Task: estimate the ML-r²SCAN result for Ba3Rh2Zn3 [Cmcm].
Answer: imaginary part of the interband dielectric function at 2 eV 16.0

Task: estimate the ML-r²SCAN result for BaSc9Au2 [I41/amd].
Answer: imaginary part of the interband dielectric function at 2 eV 17.1

Q: What does ML-r²SCAN give for ordered Sr0.5Ca0.5Nb [Pmc21]?
A: The imaginary part of the interband dielectric function at 2 eV is 14.9.

Q: What does ML-r²SCAN give for Ca2Ir2InAl3 [Cm]?
A: The imaginary part of the interband dielectric function at 2 eV is 11.0.

Task: estimate the ML-r²SCAN result for LaScGa2Al2 [P-3m1].
Answer: imaginary part of the interband dielectric function at 2 eV 20.6

Q: What does ML-r²SCAN give for La4Fe3Al [Pmmm]?
A: The imaginary part of the interband dielectric function at 2 eV is 22.4.

Q: What does ML-r²SCAN give for Ba3Pd2Zn9 [Immm]?
A: The imaginary part of the interband dielectric function at 2 eV is 12.5.

Task: estimate the ML-r²SCAN result for ZrRhGa2 [Cmcm].
Answer: imaginary part of the interband dielectric function at 2 eV 19.7

Q: What does ML-r²SCAN give for Mg3MnNi2Pb2O10 [Pm-3m]?
A: The imaginary part of the interband dielectric function at 2 eV is 1.37.

Q: What does ML-r²SCAN give for Zn8NiAg2 [C2/m]?
A: The imaginary part of the interband dielectric function at 2 eV is 20.3.

Task: estimate the ML-r2SCAN+rVV10 result for Ba4Bi7SbPd4 [I4/mmm].
Answer: imaginary part of the interband dielectric function at 2 eV 12.0

Q: What does ML-r²SCAN give for La3Sc7Rh4 [C2/m]?
A: The imaginary part of the interband dielectric function at 2 eV is 17.4.

Q: What does ML-r²SCAN give for Y3AlGe4 [R-3m]?
A: The imaginary part of the interband dielectric function at 2 eV is 21.3.

Q: What does ML-r²SCAN give for Mg6Sb2N [Fm-3m]?
A: The imaginary part of the interband dielectric function at 2 eV is 18.8.

Task: estimate the ML-r²SCAN result for Ca5Au2Si2 [Cmce].
Answer: imaginary part of the interband dielectric function at 2 eV 11.9

Task: estimate the ML-r²SCAN result for BaMnAs2 [P4/nmm].
Answer: imaginary part of the interband dielectric function at 2 eV 5.45

Task: estimate the ML-r²SCAN result for Ti20Se19 [P1].
Answer: imaginary part of the interband dielectric function at 2 eV 14.0

Task: estimate the ML-r²SCAN result for CaGe5P2 [Immm].
Answer: imaginary part of the interband dielectric function at 2 eV 9.4

Task: estimate the ML-r²SCAN result for CaMn16Sn5Pd [Pc].
Answer: imaginary part of the interband dielectric function at 2 eV 18.2

Q: What does ML-r²SCAN give for ScCuGa2 [Cmcm]?
A: The imaginary part of the interband dielectric function at 2 eV is 21.2.

Q: What does ML-r²SCAN give for Ti3RhGa4 [P4/mmm]?
A: The imaginary part of the interband dielectric function at 2 eV is 17.9.

Task: estimate the ML-r²SCAN result for Sc2Pd2Ge3 [Cmcm].
Answer: imaginary part of the interband dielectric function at 2 eV 20.4

Q: What does ML-r²SCAN give for Nb10V15Cu3Ge2Rh10 [P3m1]?
A: The imaginary part of the interband dielectric function at 2 eV is 32.5.

Q: What does ML-r2SCAN+rVV10 give for BiSc2F3 [I4mm]?
A: The imaginary part of the interband dielectric function at 2 eV is 5.15.